Rough figures, taken from calculations and perturbed at random

Compound & Case & Functional & Remark & Binding energy of the complex formed via Zn_Ga(-1) + v_Sb(+1) + 2 h⁺ → Zn_Ga–v_Sb(+2) [eV] \\
\hline
GaSb-I & empty Sb lattice site and Zn at a site normally held by Ga side by side & approximate HSE06 & v_Sb can rearrange into a lower defect & 0.72 \\